Properties predicted by machine learning for real and hypothetical materials

We ran ML-DFT-PBEsol on the (11-20) face of V2Mn3Ge2 [R3m, No. 160] and found that its work function is 4.8 eV.
When the (111) face of Cu2InPt [Fm-3m, No. 225] is calculated with ML-DFT-r2SCAN, the work function is 4.4 eV.
When the (101) surface of Yb5AgS4 [C2/m] is calculated with ML-DFT-r2SCAN, the work function is 2.6 eV.
When the (0001) face of BaSrAu2As2 [P-3m1, No. 164] is calculated with ML-r²SCAN+rVV10, the work function is 1.6 eV.
We ran ML-DFT-r2SCAN on the (221) surface of Ra2Ge [Fm-3m] and found that its work function is 2.1 eV.
When the (10-14) face of La2RhS [R-3m, No. 166] is calculated with ML-DFT-r2SCAN, the work function is 2.7 eV.
We ran ML-r²SCAN+rVV10 on the (311) face of Pu5C2 [C2/c, No. 15] and found that its work function is 2.9 eV.
When the (10-14) surface of Mn3AlSn3S4 [R-3m] is calculated with ML-DFT-r2SCAN, the work function is 4.3 eV.
When the (010) face of Y3Sc3Si2 [Cmm2, No. 35] is calculated with ML-r²SCAN+rVV10, the work function is 3.0 eV.
When the (010) face of Sc10Ta5Si6C6 [Cmmm, No. 65] is calculated with ML-DFT-r2SCAN, the work function is 4.0 eV.
When the (110) face of Mg2Ga3Si [P4332, No. 212] is calculated with ML-DFT-r2SCAN, the work function is 4.0 eV.
We ran ML-r²SCAN+rVV10 on the (100) face of Li6Zr2Mg [C2/m, No. 12] and found that its work function is 3.0 eV.